Estimated by a model fitted to DFT

1. monoclinic HfO2 (P21/c), Al on Hf's site next to a vacancy of Hf: ML-estimated DFT-HSE06 E$_{bind}$ for Al$_\text{Hf}$ (q = -1) + V$_\text{Hf}$ (q = 0) -> (Al$_\text{Hf}$-V$_\text{Hf}$) (q = -1) (> 0 is attractive) 0.77 eV
2. monoclinic ZrO2 (P21/c), Ag on Zr's site next to interstitial vanadium (V, which isn't a vacancy): ML-DFT-HSE06 E$_{bind}$ for Ag$_\text{Zr}$ (q = -3) + vanadium$_\text{i}$ (q = +3) -> (Ag$_\text{Zr}$-vanadium$_\text{i}$) (q = 0) (> 0 is attractive) 3.01 eV
3. wurtzite ZnO, Li$_\text{i}$–Li$_\text{i}$ pair: ML-predicted DFT-HSE06 E$_{bind}$ for neutral defects (> 0 is attractive) -0.32 eV
4. wurtzite AlN, Na$_\text{Al}$–Be$_\text{i}$ pair: surrogate DFT-HSE06 E$_{bind}$ for Na$_\text{Al}$ (q = -2) + Be$_\text{i}$ (q = +2) -> (Na$_\text{Al}$-Be$_\text{i}$) (q = 0) (> 0 is attractive) 3.38 eV
5. hafnon (HfSiO$_4$), Be$_\text{Hf}$–Si$_\text{O}$ pair: ML-DFT-HSE06 E$_{bind}$ for Be$_\text{Hf}$ (q = -2) + Si$_\text{O}$ (q = +6) -> (Be$_\text{Hf}$-Si$_\text{O}$) (q = +4) (> 0 is attractive) 5.91 eV
6. alpha-Al$_2$O$_3$, Be$_\text{Al}$–Cl$_\text{O}$ pair: ML-DFT-HSE06 E$_{bind}$ for Fermi level in the middle of the gap (> 0 is attractive) 1.54 eV
7. diamond cubic Si, Pd$_\text{Si}$–C$_\text{i}$ pair: ML-estimated DFT-HSE06 E$_{bind}$ for Fermi level at the valence band maximum (> 0 is attractive) 1.04 eV
8. tetragonal SnO, Cl$_\text{i}$–N$_\text{i}$ pair: ML-estimated DFT-HSE06 E$_{bind}$ for Cl$_\text{i}$ (q = +1) + N$_\text{i}$ (q = -1) -> (Cl$_\text{i}$-N$_\text{i}$) (q = 0) (> 0 is attractive) 1.11 eV
9. cubic In$_2$O$_3$, Ba$_\text{In}$–V$_\text{O}$ pair: ML-DFT-HSE06 E$_{bind}$ for Ba$_\text{In}$ (q = 0) + V$_\text{O}$ (q = +2) -> (Ba$_\text{In}$-V$_\text{O}$) (q = +2) (> 0 is attractive) 0.9 eV
10. tetragonal TiSrO$_3$, P$_\text{Ti}$–Si$_\text{O}$ pair: estimated DFT-HSE06 E$_{bind}$ for P$_\text{Ti}$ (q = +1) + Si$_\text{O}$ (q = +4) -> (P$_\text{Ti}$-Si$_\text{O}$) (q = +5) (> 0 is attractive) 1.24 eV
11. β-Ga2O3 (C2/m), Ag on Ga's site next to S on O's site: ML-estimated DFT-HSE06 E$_{bind}$ for Ag$_\text{Ga}$ (q = 0) + S$_\text{O}$ (q = +4) -> (Ag$_\text{Ga}$-S$_\text{O}$) (q = +4) (> 0 is attractive) 3.78 eV
12. monoclinic ZrHfO$_4$ (Pc, No. 7), P$_\text{Zr}$–H$_\text{i}$ pair, compositionally ordered alloy: ML-estimated DFT-HSE06 E$_{bind}$ for P$_\text{Zr}$ (q = +1) + H$_\text{i}$ (q = -1) -> (P$_\text{Zr}$-H$_\text{i}$) (q = 0) (> 0 is attractive) 1.78 eV
13. cubic BN, Al$_\text{B}$–F$_\text{N}$ pair: ML-estimated DFT-HSE06 E$_{bind}$ for Fermi level in the middle of the gap (> 0 is attractive) 0.61 eV
14. cubic diamond (C), B$_\text{C}$–F$_\text{C}$ pair: estimated DFT-HSE06 E$_{bind}$ for neutral defects (> 0 is attractive) 5.65 eV
15. zinc-blende GaAs, C$_\text{Ga}$–Cu$_\text{i}$ pair: surrogate DFT-HSE06 E$_{bind}$ for C$_\text{Ga}$ (q = +1) + Cu$_\text{i}$ (q = +1) -> (C$_\text{Ga}$-Cu$_\text{i}$) (q = +2) (> 0 is attractive) 0.07 eV
16. hexagonal La$_2$O$_3$, Ag$_\text{La}$–Ga$_\text{La}$ pair: surrogate DFT-HSE06 E$_{bind}$ for Fermi level in the middle of the gap (> 0 is attractive) 0.28 eV
17. rutile GeO$_2$, N$_\text{O}$–F$_\text{i}$ pair: estimated DFT-HSE06 E$_{bind}$ for N$_\text{O}$ (q = 0) + F$_\text{i}$ (q = +1) -> (N$_\text{O}$-F$_\text{i}$) (q = +1) (> 0 is attractive) 1.39 eV
18. wurtzite GaN (P6$_3$mc, No. 186), Ag$_\text{Ga}$–S$_\text{N}$ pair: estimated DFT-HSE06 E$_{bind}$ for Ag$_\text{Ga}$ (q = -2) + S$_\text{N}$ (q = +1) -> (Ag$_\text{Ga}$-S$_\text{N}$) (q = -1) (> 0 is attractive) 1.41 eV
19. diamond-cubic Ge (Fd$\bar{3}$m, No. 227), Y$_\text{Ge}$–Li$_\text{i}$ pair: ML-estimated DFT-HSE06 E$_{bind}$ for neutral defects (> 0 is attractive) 1.2 eV
20. 2H-MoS$_2$, Y$_\text{Mo}$–O$_\text{i}$ pair: surrogate DFT-HSE06 E$_{bind}$ for neutral defects (> 0 is attractive) 0.47 eV
21. 4H-SiC, F$_\text{C}$–S$_\text{C}$ pair: ML-DFT-HSE06 E$_{bind}$ for F$_\text{C}$ (q = 0) + S$_\text{C}$ (q = 0) -> (F$_\text{C}$-S$_\text{C}$) (q = 0) (> 0 is attractive) 1.71 eV
22. anatase TiO$_2$, B$_\text{Ti}$–H$_\text{i}$ pair: surrogate DFT-HSE06 E$_{bind}$ for Fermi level at the conduction band minimum (> 0 is attractive) 0.72 eV
23. InGaZnO4 (P2/m), Mn on In's site next to Sn on In's site, an ordered alloy: ML-predicted DFT-HSE06 E$_{bind}$ for neutral defects (> 0 is attractive) 0 eV
24. wurtzite BeO, Be$_\text{O}$–Cl$_\text{O}$ pair: ML-DFT-HSE06 E$_{bind}$ for Be$_\text{O}$ (q = +2) + Cl$_\text{O}$ (q = +1) -> (Be$_\text{O}$-Cl$_\text{O}$) (q = +3) (> 0 is attractive) -0.55 eV
25. zinc-blende SiGe, Bi$_\text{Ge}$–Sb$_\text{Si}$ pair, compositionally ordered alloy: ML-DFT-HSE06 E$_{bind}$ for Bi$_\text{Ge}$ (q = +1) + Sb$_\text{Si}$ (q = +1) -> (Bi$_\text{Ge}$-Sb$_\text{Si}$) (q = +2) (> 0 is attractive) -0.43 eV
26. zinc-blende InP, P$_\text{In}$–Cr$_\text{i}$ pair: ML-DFT-HSE06 E$_{bind}$ for P$_\text{In}$ (q = +1) + Cr$_\text{i}$ (q = 0) -> (P$_\text{In}$-Cr$_\text{i}$) (q = +1) (> 0 is attractive) 1.1 eV
27. bixbyite Sc$_2$O$_3$, Sr$_\text{Sc}$–Ti$_\text{Sc}$ pair: estimated DFT-HSE06 E$_{bind}$ for Sr$_\text{Sc}$ (q = -1) + Ti$_\text{Sc}$ (q = 0) -> (Sr$_\text{Sc}$-Ti$_\text{Sc}$) (q = -1) (> 0 is attractive) 0.18 eV
28. zinc-blende GaSb (F-43m), Sc on Ga's site next to Si on Ga's site: ML-predicted DFT-HSE06 E$_{bind}$ for neutral defects (> 0 is attractive) 0.04 eV
29. tetragonal rutile SnO$_2$, C$_\text{O}$–K$_\text{i}$ pair: ML-predicted DFT-HSE06 E$_{bind}$ for Fermi level at the conduction band minimum (> 0 is attractive) 0.5 eV
30. cuprite Cu$_2$O, N$_\text{O}$–Re$_\text{Cu}$ pair: ML-estimated DFT-HSE06 E$_{bind}$ for neutral defects (> 0 is attractive) 2.01 eV